| crystal | symmetry | system | method | remark | result |
|---|---|---|---|---|---|
| cubic NiCu$_{3}$ | Pm$\bar{3}$m | Cu–Ni exchange defect, charge: 0 | ML-r2SCAN meta-GGA | - | ΔE for site exchange of a nearby atom pair -0.06 eV |
| ZnGa$_{2}$O$_{4}$(110) on HfS$_{3}$(001) | - | - | ML-r²SCAN+rVV10 with HSE06 band edges | - | valence band offset ΔE$_{v}$ (positive if lower in HfS$_{3}$) -1.41 eV |
| In0.9375Ga0.0625As/AlAs0.0625Sb0.9375 on AlAs0.375Sb0.625(001) | - | - | ML-HSE06 with spin–orbit coupling | this method failed a lab check | valence band offset ΔE$_{v}$ (positive if lower in AlAs$_{0.0625}$Sb$_{0.9375}$) -0.25 eV |
| orthorhombic Ag$_{2}$SO$_{4}$ | Fddd | (131) surface, from the bulk band edges | ML-HSE06 hybrid DFT | - | ionization potential 7.13 eV |
| monoclinic Rb$_{2}$AgHoF$_{6}$ | P2$_{1}$/c | - | ML-r2SCAN meta-GGA | - | static ε$_{r}$ 8.7 |
| AgAlO2 | I-4m2 | - | ML-HSE06 hybrid DFT | - | estimated band gap E$_{g}$ 2.78 eV |
| K2AuP | Cmcm | interstitial H, in the growth that favours it most | ML-r²SCAN+rVV10 with HSE06 band edges | further charges may be stable | formation energy for E$_{F}$ in the middle of the band gap 1.13 eV |
| monolayer ZrS$_{2}$ on a NbC(100) electrode | - | - | ML-r²SCAN+rVV10 | - | work of separation without relaxation 1.06 J m-2 |